Estimates, from a fitted model

ML-estimated linear thermal expansion coefficient [10⁻⁶/K]:
N8O: 30.9
Pb2Yb: 20.0
Fe2Ga7Ba5: 17.9
LiAg4: 22.4
Mn2PO4OH: 10.1
P-1 NbBr4.25I0.75: 30.6
Y1.98Yb0.02O3: 8.4
YbCsO2: 14.1
Rb2TlAsF10: 27.8
AlLiBa2F8: 20.3
CdKSb: 27.4
V0.59Mo0.41: 7.7
La4B2TaSe4: 10.3
Ni3O: 12.8
Lu2Se3: 9.5
R-3 Au2S3O12: 22.3
K6VGa3S10: 23.6
Si0.98P0.02: 3.0
ordered K2.25Li0.75AlP2: 23.6
Co0.05Rh0.95: 8.9
Mo3Sb2O11: 11.5
RbSiBiO4: 15.4
Pm-3m VZrF7: 2.4
Ia-3d Zn3Al2Si3O12: 6.4